None of the values below was calculated or measured; each is a machine-learned estimate of what the named method would yield. Some random noise has been added.

Property: relaxed separation work (lower of the values for leaving the impurity on the film or on the substrate); system: a film of CuPd(110) on tugarinovite-type WO2(100) with 1.4e15 atoms/cm² of P at the interface (remark: this method has passed no lab check, and failed one on pairs that react); ML-predicted r2SCAN+rVV10 value: 1.34 J/m2.
In the case of Au(001) deposited over an amount of Cl equivalent to 0.60 ML on O-ended PtCoO2(0001) (delafossite structure) (remark: not checked against measurements), the relaxed work of separation (impurity left on the energetically preferred surface) from ML-predicted r2SCAN is 0.09 J/m².
Estimated work of separation after relaxation for an overlayer of Ta(110) on BaO(110) (rock salt structure) with 5.2 atoms of O per square nanometre at the buried interface (remark: not checked against measurements) (ML-predicted r2SCAN): 1.26 J/m².
System: a film of Ce(111) on α-MoB-type MoB(110) with O at 5.4 atoms per nm² at the interface (remark: this method has passed no lab check, and failed one on pairs that react); functional: ML-predicted r2SCAN+rVV10; relaxed separation work (lower of the values for leaving the impurity on the film or on the substrate): about 2.1 J/m2.
For reference, the ML-predicted r2SCAN impurity-modified work of separation for Pd(001)/O-ended delafossite-type PtCoO2(0001) with N impurities at 1.2e15 cm⁻² between film and substrate (remark: not checked against measurements) is 0.07 J/m2.
Turning to Rh(001) on bixbyite-type Sc2O3(110) with 13.2 atoms of H per square nanometre trapped beneath the film (remark: not checked against measurements), the ML-predicted r2SCAN relaxed film-substrate work of separation amounts to 0.65 J/m².
For a film of Li(110) on anti-CdI2-type Ta2C(0001) with Cl at 7.4 atoms per nm² at the interface (remark: not checked against measurements), ML-predicted r2SCAN gives the relaxed work of separation (cost per unit area of detaching the film, with the impurity on the more favourable face) as about 0.8 J/m2.
With ML-predicted r2SCAN, the relaxed adhesion energy (work per area to split the interface, minimized over which surface keeps the impurity) for Cr(110) on NaTaO3(001) (orthorhombic perovskite structure) with N impurities at 4.7e14 cm⁻² trapped beneath the film (remark: not checked against measurements) is 1.3 J/m².
